Machine-learning estimates, not calculations

{"compound": "tetragonal Nb21S8(100)/CrB-type TaB(001) interface", "method": "surrogate r2SCAN+rVV10", "ideal work of separation [J/m²]": 4.55}